Output of a DFT surrogate for known or invented materials (not calculations):

At the ML-r2SCAN level, Zr2CoRh (C2221) shows a mean atomic volume of 17.1 Å³ per atom.
At the ML-r2SCAN level, FeSnYSc (Amm2) shows a square root of the mean-square Fermi velocity of 2.50 ×10⁵ m/s.